These calculated values have been blurred a little, so none is exact.

Approximate r2SCAN predicts the segregation energy per defect for a Σ5 (100) twist boundary in copper with oxygen occupying interstice 2 and sulfur replacing the host atom at the compressed site to be about 0.11 eV.
At the approximate r2SCAN (Ansatz, on a learned potential's structure, mesh ang: 32) level, the segregation energy per defect for the Cu Σ5(210) grain boundary co-doped with one C atom in void 2 and one S atom in place of Cu at the roomy site is -0.5 eV.
The approximate r2SCAN result for the segregation energy per defect of a Σ27(115) grain boundary in Cu with S for its tight atom, in a 2-fold cell is -0.43 eV.
Note that the approximate r2SCAN (Ansatz, on a learned potential's structure, mesh ang: 32) segregation energy per defect for a Σ5(210) grain boundary in molybdenum with oxygen replacing the host atom at the small-volume site is about -3.1 eV.
The short answer is that the approximate r2SCAN segregation energy per defect for a Σ13(510) grain boundary in Mo with O in hole 1 is about -2.05 eV.
With approximate LDA (VASP, on a learned potential's structure, mesh ang: 32), the segregation energy per defect for a Σ9(221) grain boundary in Ir with Si in hole 1 is -0.80 eV.
Density functional theory with approximate r2SCAN puts the segregation energy per defect for a (11-23) ruthenium grain boundary (form 2) containing an interstitial sulfur impurity at position 2 at -2.11 eV.
